Surrogate-model predictions for possibly hypothetical materials (not calculations).

MgHgWSO8 in C2/m, no. 12 was studied in ML-DFT (r2SCAN), where its hole mass (along c) equals 3 m_e. Cs2O2 in Immm, no. 71 was studied in ML-r2SCAN+rVV10, where its hole mass (along c) equals 2.2 m_e.